{"formula": "La3NTe", "sg": "C2/m", "xc": "ML-r2SCAN+rVV10", "states at the Fermi level [per eV per atom]": 0.515}
{"formula": "Ba5Bi3", "sg": "I4/mcm", "xc": "ML-r2SCAN", "states at the Fermi level [per eV per atom]": 0.112}
{"formula": "Ti2NiSn", "sg": "P21/m", "xc": "ML-r2SCAN", "states at the Fermi level [per eV per atom]": 0.675}
{"formula": "CaCu2Sn", "sg": "R-3m", "xc": "ML-r2SCAN", "states at the Fermi level [per eV per atom]": 0.290}